crystal & space group & functional & result \\
\hline
Ta$_{2}$S$_{5}$ & C2 & ML-r2SCANh & optical dielectric constant 8 \\
magnesium fluoride (MgF$_{2}$) & P$\bar{6}$2m & ML-r2SCAN and r2SCAN+rVV10 & optical dielectric constant 2.0 \\
Ca5Mn2Si4N10 & P31m & ML-HSE & optical dielectric constant 4.9 \\
Na$_{2}$YZr$_{9}$V$_{3}$F$_{50}$ & P2$_{1}$/c & ML-r2SCAN+U and HSE06 & optical dielectric constant 2.2 \\
Rb$_{2}$HgSnS$_{4}$ & I$\bar{4}$2m & ML-r²SCAN & electronic dielectric permittivity ε$_{el}$ (r2SCAN meta-GGA) 4.7 \\
Cd$_{2}$Si$_{2}$As$_{3}$P & C2 & ML-r²SCAN & optical dielectric constant 11 \\
Sr$_{2}$VN$_{3}$ & P3 & ML-r²SCAN & electronic dielectric permittivity ε$_{el}$ (r2SCAN meta-GGA) 5.9 \\
Cd$_{3}$Se$_{2}$O & Cc & ML-r²SCAN & optical dielectric constant 7.0 \\
SrMg$_{2}$B$_{2}$TeS$_{5}$ & P$\bar{1}$ & ML-r²SCAN & optical dielectric constant 4.6 \\
Rb7LiSi8 & P21/m & ML-HSE & optical dielectric constant 5.5 \\
Sc$_{7}$NbV$_{8}$O$_{32}$ & C2 & ML-HSE & optical dielectric constant 4.8 \\
CaMnCu$_{3}$F$_{15}$ & P$\bar{6}$m2 & ML-HSE & optical dielectric constant 2.7 \\
XeSe$_{2}$O$_{2}$F$_{10}$ & P2$_{1}$/c & ML-r²SCAN & electronic dielectric permittivity ε$_{el}$ (r2SCAN meta-GGA) 2.4 \\
Zr2ScTl2BiS8 & P2/m & ML-HSE & optical dielectric constant 7.7 \\
Na$_{2}$CsAlH$_{6}$ & Fm$\bar{3}$m & ML-HSE & optical dielectric constant 3.2 \\
Lu3AuO6 & P-1 & ML-HSE & optical dielectric constant 4.4 \\
ScWO$_{4}$ & Cmmm & ML-r2SCAN+U and HSE06 & optical dielectric constant 5.1 \\
AgInSnSe$_{4}$ & I$\bar{4}$ & ML-HSE & optical dielectric constant 7.0 \\
Al$_{2}$Te$_{5}$W$_{3}$Se$_{5}$ & P3m1 & ML-r²SCAN & electronic dielectric permittivity ε$_{el}$ (r2SCAN meta-GGA) 11 \\
FeTiSnO$_{6}$ & P2$_{1}$ & ML-HSE06, on the structure from r2SCAN+U & optical dielectric constant 6.5 \\
AlCd$_{4}$GaCu$_{2}$Se$_{8}$ & I$\bar{4}$ & ML-r²SCAN & electronic dielectric permittivity ε$_{el}$ (r2SCAN meta-GGA) 7.6 \\
CaV$_{4}$O$_{11}$ & Cmcm & ML-HSE & optical dielectric constant 3.6 \\
KBiSe$_{2}$ & I$\bar{4}$2d & ML-HSE & optical dielectric constant 6.7 \\
Pr$_{5}$GdO$_{8}$ & P3m1 & ML-HSE & optical dielectric constant 5.2 \\
SrGeTeO6 & P6322 & ML-r²SCAN & optical dielectric constant 3.2 \\
Cu$_{6}$TaNbTe$_{8}$ & P$\bar{4}$m2 & ML-HSEsol & optical dielectric constant 8 \\
AlRhF$_{6}$ & R$\bar{3}$ & ML-HSE & optical dielectric constant 2.5 \\
K$_{2}$Au$_{2}$P$_{2}$O$_{6}$ & C2/m & ML-HSE & optical dielectric constant 3.0 \\
AgGa$_{3}$Te$_{5}$ & Pa$\bar{3}$ & ML-r²SCAN & electronic dielectric permittivity ε$_{el}$ (r2SCAN meta-GGA) 11 \\
LiCuWS$_{3}$ & R3m & ML-HSE06, on the structure from r2SCAN+rVV10 & ion-clamped dielectric constant from the HSE06 hybrid functional 9 \\
CaSnPtO$_{5}$ & P$\bar{1}$ & ML-r²SCAN & electronic dielectric permittivity ε$_{el}$ (r2SCAN meta-GGA) 5.2 \\
Sc$_{2}$TeS$_{2}$ & Immm & ML-r²SCAN & electronic dielectric permittivity ε$_{el}$ (r2SCAN meta-GGA) 8 \\